Estimated by a model fitted to DFT

- rutile SnO₂ in P4₂/mnm, Si-H pair (Si_{Sn}–Hᵢ): estimated HSE06 binding energy ((Si_{Sn}–Hᵢ)•• from Si_{Sn}• + Hᵢ•, isolated defects minus complex) 0.03 eV
- ferroelectric orthorhombic HfO₂, Y-Ni pair (Y_{Hf}–Niᵢ): ML-predicted HSE06 binding energy (neutral defects, isolated defects minus complex) 3.06 eV
- GaN, Ni-Y pair (Ni_{Ga}–Y_{Ga}): ML-estimated HSE06 binding energy ((Ni_{Ga}–Y_{Ga})• from Ni_{Ga}• + Y_{Ga}×, isolated defects minus complex) 0.18 eV
- monoclinic ZrO₂ in P2₁/c, F-K pair (Fᵢ–Kᵢ): ML-HSE06 binding energy ((Fᵢ–Kᵢ)• from Fᵢ× + Kᵢ•, isolated defects minus complex) 0.43 eV
- alpha-quartz SiO₂ in P3₂21, Li-Li pair (Liᵢ–Liᵢ): ML-predicted HSE06 binding energy ((Liᵢ–Liᵢ)× from Liᵢ′ + Liᵢ•, isolated defects minus complex) 2.42 eV
- hexagonal GeO₂, F-S pair (F_{O}–S_{O}): estimated HSE06 (remark: shallow levels aren't counted) (+1/-1) transition level above the valence band 4.16 eV
- MgO, Mn-Sr pair (Mn_{Mg}–Sr_{Mg}): ML-estimated HSE06 binding energy ((Mn_{Mg}–Sr_{Mg})′ from Mn_{Mg}′ + Sr_{Mg}×, isolated defects minus complex) 0.24 eV
- anatase TiO2 in I41/amd, Cl on O's site next to K on Ti's site: ML-predicted HSE06 (remark: shallow levels aren't counted) (+2/0) transition level above the valence band 1.27 eV
- 2H-WSe2 in P63/mmc, Al on W's site next to Cl on Se's site: ML-predicted HSE06 binding energy ((Al_{W}–Cl_{Se})′′ from Al_{W}′′′ + Cl_{Se}•, isolated defects minus complex) 1.87 eV
- Al2O3 in R-3c, Cr migration by the interstitial mechanism, corundum, charge +1: ML-predicted r2SCAN migration barrier 3.17 eV
- beta-Ga2O3 in C2/m, S on O's site next to W on Ga's site: surrogate HSE06 binding energy ((S_{O}–W_{Ga})× from S_{O}× + W_{Ga}×, isolated defects minus complex) 0.09 eV
- monoclinic InGaZnO₄ in P2/m, K-Re pair (K_{In}–Re_{Zn}), compositionally ordered alloy: ML-estimated HSE06 binding energy (Fermi level at the valence band maximum, isolated defects minus complex) 0.15 eV
- La2O3 in P-3m1, Co migration by the interstitial mechanism, hexagonal, charge -1: ML-predicted HSE06 migration barrier 0.76 eV
- cubic CaF₂ in Fm3̄m, interstitial Sb diffusion, fluorite-type, charge state -1: ML-HSE06 migration barrier 0.7 eV
- C in Fd-3m, Ti migration by the interstitial mechanism, diamond-cubic, charge +1: surrogate r2SCAN migration barrier 2.11 eV
- bixbyite In₂O₃, Sn-Te pair (Sn_{In}–Te_{O}): ML-estimated HSE06 (remark: shallow levels aren't counted) (+3/+1) transition level above the valence band 0.91 eV
- orthorhombic Si₂N₂O in Cmc2₁, Ga-O pair (Ga_{Si}–O_{Si}): estimated HSE06 (remark: shallow levels aren't counted) (-3/-5) transition level above the valence band 6.22 eV
- Si, C-Fe pair (Cᵢ–Feᵢ): ML-HSE06 binding energy ((Cᵢ–Feᵢ)• from Cᵢ× + Feᵢ•, isolated defects minus complex) 1.09 eV
- Ge, Mo-Ge pair (Mo_{Ge}–Geᵢ): ML-predicted HSE06 (remark: shallow levels aren't counted) (+2/0) transition level above the valence band 0.25 eV
- 4H-SiC, Bi-P pair (Bi_{C}–P_{Si}): ML-HSE06 binding energy ((Bi_{C}–P_{Si})× from Bi_{C}′ + P_{Si}•, isolated defects minus complex) 1.31 eV
- GaP, C-O pair (C_{Ga}–O_{P}): surrogate HSE06 binding energy ((C_{Ga}–O_{P})• from C_{Ga}• + O_{P}×, isolated defects minus complex) 1.28 eV
- wurtzite ZnO in P63mc, Al on Zn's site next to C on O's site: ML-HSE06 (remark: shallow levels aren't counted) (+3/+1) transition level above the valence band 0.25 eV
- beta-Si₃N₄, As-O pair (As_{Si}–Oᵢ): ML-HSE06 binding energy ((As_{Si}–Oᵢ)• from As_{Si}• + Oᵢ×, isolated defects minus complex) -0.08 eV
- tetragonal HfSiO₄ in I4₁/amd, Ba-La pair (Ba_{Hf}–La_{Hf}): ML-HSE06 binding energy (Fermi level at the valence band maximum, isolated defects minus complex) -0.38 eV